Surrogate-model predictions

| Crystal | Space group | Case | Method | Remark | Result |
|---|---|---|---|---|---|
| orthorhombic HfO₂ | Pca2₁ | S_O–Sr_Hf pair | ML-predicted HSE | shallow levels aren't counted | (2+/0) level relative to the valence band maximum 1.93 eV |
| 4H-SiC | P6₃mc | Cl_C–Te_C pair | ML-HSE | shallow levels aren't counted | (3+/2+) level relative to the valence band maximum 1.81 eV |
| α-quartz SiO2 | P3221 | Li on Si's site next to Mg on Si's site | ML-HSE | shallow levels aren't counted | (2-/3-) level relative to the valence band maximum 4.99 eV |
| β-Si₃N₄ | - | Li_Si–Vac_Si pair | ML-estimated HSE | shallow levels aren't counted | (6-/7-) level relative to the valence band maximum 4.26 eV |
| rutile SnO₂ | P4₂/mnm | N at the O position adjacent to the vanadium interstitial | ML-HSE | shallow levels aren't counted | (7+/5+) level relative to the valence band maximum 0.01 eV |
| zinc blende Si₀.₅Ge₀.₅ | - | Au_Ge–Cᵢ pair, atomically ordered alloy | surrogate HSE | shallow levels aren't counted | (0/1-) level relative to the valence band maximum 0.39 eV |
| 2H-MoS₂ | P6₃/mmc | Vac_S–Oᵢ pair | ML-estimated HSE | shallow levels aren't counted | (0/1-) level relative to the valence band maximum 0.91 eV |
| rhombohedral perovskite LaAlO₃ | - | S_O–Naᵢ pair | ML-predicted HSE | shallow levels aren't counted | (7+/5+) level relative to the valence band maximum 0.41 eV |
| corundum (Al₂O₃) | - | Be_Al–C_O pair | surrogate HSE | shallow levels aren't counted | (1+/1-) level relative to the valence band maximum 3.7 eV |
| 2H-WS2 | P63/mmc | Fe on W's site next to Nb on W's site | ML-HSE | shallow levels aren't counted | (1-/3-) level relative to the valence band maximum 1.46 eV |
| wurtzite ZnO | P63mc | C on Zn's site next to a vacancy of Zn | surrogate HSE | shallow levels aren't counted | (1+/0) level relative to the valence band maximum 0.48 eV |
| sinoite (Si₂N₂O) | - | Ga_Si–Liᵢ pair | ML-estimated HSE | shallow levels aren't counted | (1+/0) level relative to the valence band maximum 0.12 eV |